Estimates for ideal, clean interfaces

With ML-predicted r²SCAN+rVV10, we obtain for the Cu3Au(111)/WB2(0001) interface a separation work of 4.01 J m⁻².